A fitted model's guesses for materials that may not exist (not simulated directly).

crystal  space group  system  method  remark  result
Na3NbO4  I-43m  (100) face, from the bulk band edges  ML-r²SCAN  -  ionization energy 5.59 eV
Nb3Sn on BAs(001)  -  -  ML-r2SCAN with HSE06 band edges  this method failed a lab check  electron barrier 1.18 eV
Ga2SiTe  I-42d  -  ML-r2SCAN+rVV10  -  static dielectric constant 14.8
Nb3Sb/InGaAs2 (001)  -  -  ML-r2SCAN with HSE06 band edges  this method failed a lab check  electron barrier -0.03 eV
Ho3Si3O10F  P21/c  -  ML-r2SCAN and HSE06  -  electronic permittivity 2.95
CsFe3Te3  P2_1/m  -  ML-r²SCAN  -  bulk modulus 20.9 GPa
Ni(001) on Ta3N5(110) (pseudobrookite structure)  -  -  ML-r2SCAN+rVV10  this method failed a lab check  work of separation 2.42 J/m²
Sr2Pt3CuZn4  P-4m2  -  ML-r²SCAN  -  estimated band gap 0.00 eV